A fitted model's guesses for materials that may not exist (not simulated directly)

Q: What does ML-r2SCAN give for Hg₂O₅Pd₂ (#74)?
A: The DOS at the Fermi level is 0.146 per eV per atom.